# Estimates from a network trained on simulations for real and hypothetical materials (not simulated directly)

Q: What does ML-r²SCAN+U give for rhombohedral Ta2Fe4CdO12 (#160)?
A: The modulus of elasticity in shear is 66 GPa.